Estimates, from a fitted model

# ML-estimated band gap E_g [eV]; ML-estimated formation enthalpy [eV/atom]
GePr0.4Gd0.6CuS3.5, 2.08 -1.16
SnLa2GeS6, 2.15 -1.48
RbCs3Bi2Cl10, 3.07 -1.69
Zn0.9Sn0.1S, 2.96 -0.96
Sc2ZnSe4O12, 4.95 -1.83
ZrS2O6, 5.01 -2.13
CeGa3Te6, 0.90 -0.79
Cr1.2Co0.8SO2, 1.50 -1.62
YH2PO5, 7.30 -2.58
HgCsTe3Sb, 0.99 -0.45
Pb0.9Ag0.1Se, 0.39 -0.47
InLiSiS4, 3.62 -1.00
HfClO, 1.57 -2.74
Al0.76In0.24As, 2.11 -0.51
K4Sn2PdS7, 1.89 -0.99
K0.8Rb0.2MgAs, 1.28 -0.80
Br6Cs2FeNa, 1.75 -1.56
P21/m CrS3, 1.05 -0.65
GdSbS4, 1.89 -1.08
Cd0.2Cu0.8SiO3, 3.10 -2.24
HgSrGeS4, 3.01 -0.99
Zn7Sn5S15, 1.81 -0.70
LaCsZnS3, 3.54 -1.79
TiTaTmO6, 3.60 -3.45
ZnInTe2, 1.23 -0.44
Cmcm Dy3I0.96N0.04O7, 3.63 -2.91
AgGa3K2S6, 2.75 -1.05
Cd5KCl11, 5.09 -1.45
Fm-3m K3GdCl5.62I0.38, 5.20 -2.35
BaKAuS3, 2.09 -1.22
TiLaS3F, 1.36 -2.40
FeCl2S4, 1.90 -0.46